Machine-learning estimates, not calculations

We ran surrogate HSE06 on a nearest-neighbor pair of Na substituting for Al and Mg in place of one Al atom in wurtzite AlN in P63mc and found that its complex binding energy for total charge -2 is -0.22 eV.

When Pt_Si bound to a nearest-neighbour Si vacancy in TiSi2 in Fddd (C54) is calculated with estimated r2SCAN, the hopping barrier for long-range diffusion is 1.37 eV.